# A fitted model's guesses for known or invented materials

| crystal | symmetry | theory | direct absorption at 589 nm [per μm] |
|---|---|---|---|
| NaAc2RuO6 | C2/m | ML-r2SCAN shifted to the HSE06 gap | 0.0 |